Neural-network predictions for materials that may not exist (not simulated directly)

InAs0.3125P0.6875/GaAs0.5Sb0.5 heterostructure, strained to In0.5Al0.5As (110) by ML-HSE06+SOC (remark: this method failed a lab check) -> valence band step from the second layer to the first layer -0.58 eV
Zn0.8125Mg0.1875Se/Ge heterostructure, strained to InP (001) by ML-HSE06+SOC (remark: this method failed a lab check) -> valence band step from the second layer to the first layer -1.60 eV
AlAs0.125P0.875/GaAs heterostructure, strained to GaP (110) by ML-HSE06+SOC (remark: this method failed a lab check) -> valence band step from the second layer to the first layer -1.25 eV
In0.5Al0.5As/In0.25Al0.0625Ga0.6875As heterostructure, strained to GaSb (001) by ML-HSE06+SOC (remark: this method failed a lab check) -> valence band step from the second layer to the first layer -0.34 eV
Sn/Si0.125Ge0.875 heterostructure, strained to Si0.75Ge0.25 (001) by ML-HSE06+SOC (remark: this method failed a lab check) -> valence band step from the second layer to the first layer 0.25 eV
GaSb/In0.5625Al0.4375As0.4375Sb0.5625 heterostructure, strained to In0.4375Ga0.5625As (001) by ML-HSE06+SOC (remark: this method failed a lab check) -> valence band step from the second layer to the first layer 0.42 eV
GaSb/Hg0.1875Cd0.8125Se heterostructure, strained to GaSb (001) by ML-HSE06+SOC (remark: this method failed a lab check) -> valence band step from the second layer to the first layer 1.22 eV
Al0.3125Ga0.6875As0.625P0.375/Al0.0625Ga0.9375As heterostructure, strained to AlAs0.25P0.75 (001) by ML-HSE06+SOC (remark: this method failed a lab check) -> valence band step from the second layer to the first layer -0.38 eV
GaSb/In0.625Ga0.375As0.6875Sb0.3125 heterostructure, strained to GaSb (110) by ML-HSE06+SOC (remark: this method failed a lab check) -> valence band step from the second layer to the first layer 0.32 eV
In0.125Ga0.875As0.125Sb0.875/Al0.8125Ga0.1875As0.5P0.5 heterostructure, strained to GaAs (001) by ML-HSE06+SOC (remark: this method failed a lab check) -> valence band step from the second layer to the first layer 1.72 eV
InAs/In0.875Ga0.125P heterostructure, strained to InP (001) by ML-HSE06+SOC (remark: this method failed a lab check) -> valence band step from the second layer to the first layer 0.54 eV
Al0.75Ga0.25As0.1875P0.625Sb0.1875/Si0.5625Ge0.4375 on Si(001) by ML-HSE06+SOC (remark: this method failed a lab check) -> valence band step from the second layer to the first layer -0.32 eV